All values below are estimates from a machine-learned model of what the named method would give, not calculations or measurements. Some random noise has been added.

The estimated r2SCAN interfacial segregation energy (energy at the preferred interface site, taking the semiconductor interior as zero) for one F atom in an interstitial position at the interface of Y on Si(111) (remark: an idealized interface) is about -3.55 eV.
Within the estimated HSE06 approximation, the pair binding energy (neutral charge states, negative if unbound) for the defect formed when an empty S lattice site captures an extra B atom on the monolayer in monolayer WS2 takes the value 4.0 eV.
Based on estimated HSE06, the pairing energy (isolated neutral defects minus neutral pair, positive if bound) for a single B atom replacing Sc and a vacancy on the O sublattice on neighbouring sites in bixbyite Sc2O3 is estimated at 0.87 eV.
We report the estimated HSE06 association energy (energy released on pairing, with all species neutral) for Sc at an interstitial site in the first coordination shell of Ga on the Mg sublattice in rock-salt MgO as about 2.8 eV.
Note that the estimated r2SCAN dopant segregation energy (positive if the dopant prefers the semiconductor interior to every interface site) for a single Ta interstitial placed at the Be (hcp)-on-Ge(111) interface (remark: an idealized interface) is -1.3 eV.
The estimated HSE06 result for the binding energy (separated minus paired, all defects neutral) of the nearest-neighbour configuration of Ba occupying one Ti site and Cr at an interstitial site in TiO2 (P42/mnm) is 4.7 eV.
Estimated binding energy (cost of moving the two defects far apart, all species neutral) for the nearest-neighbour configuration of Au substituting for Ga and Zr occupying one Ga site in Ga2O3 (C2/m) (estimated HSE06): 2.1 eV.
For reference, the estimated HSE06 association energy (energy released on pairing, with all species neutral) for a substitutional F atom as a nearest neighbour of substitutional B on the Ge site in germanium is 0.61 eV.
This section concerns one Pd atom in an interstitial position placed at the Cu-on-Ge(110) interface (remark: an idealized interface), whose bulk-to-interface transfer energy (dopant energy at the best interface site minus that in the semiconductor) in estimated r2SCAN is -1.4 eV.
With the estimated HSE06 functional, the pair binding energy (energy of the isolated neutral defects minus that of the neutral pair) for Ag on a host lattice site and an interstitial W atom side by side in Ge works out to 1.7 eV.
The defect-pair binding energy for one N atom in place of a host O atom paired with a single C atom replacing O at nearest-neighbour distance in SnO (remark: all defects neutral), according to estimated HSE06, is 0.1 eV.
This section concerns a vacant site bordered by three C in substitutional positions in Si after capturing an extra Cr atom between lattice sites, whose trapping energy (energy released when the neutral cluster binds one more neutral interstitial) in estimated HSE06 is 3.0 eV.
